Output of a DFT surrogate for real and hypothetical materials (not first-principles results)

1. Tb2MgS4 in I-42d: ML-r2SCAN+U and HSE06 largest harvesting figure 2.34 GPa
2. Y2TeO6 in P212121: ML-r2SCAN vibrational free energy (50 K) 68.8 meV/atom
3. gold aluminum telluride AuAl5Te8 in P-42m, No. 111: ML-r2SCAN r2SCAN gap without the coupling 1.18 eV
4. C4H16I4N2O2Sn in P2_1/c, No. 14: ML-r2SCAN + SOC conduction spin splitting coefficient α 0.0000 eV Å
5. yttrium fluoroselenide in P2_1/m, No. 11, Y-site La, under the most favorable growth conditions for the defect: ML-r2SCAN with HSE06 band edges (remark: further charges may be stable) formation energy with Fermi level at valence band top (charge -1) 3.63 eV
6. rubidium disulfide in P-62m, No. 189, calculated at 300 K: ML-r2SCAN+rVV10 frequency below which heat is carried (50%) 30.7 cm-1
7. Li2TbAg2Pb4Br15 in P-1, No. 2: ML-r2SCAN+rVV10 electron mass (along c) 1.38 m_e
8. hafnium vanadium carbide HfV2C2 in Immm, No. 71: ML-r2SCAN permittivity at 633 nm (ε1) 4.6